{"compound": "CuAu(101) bonded to MgWO₄(010)", "method": "ML-r2SCAN+rVV10", "remark": "this method failed a lab check", "work of separation [J/m^2]": 0.59}
{"compound": "Pb(001) bonded to Sr-terminated SrHfO₃(010)", "method": "ML-r2SCAN+rVV10", "remark": "this method failed a lab check", "work of separation [J/m^2]": 0.49}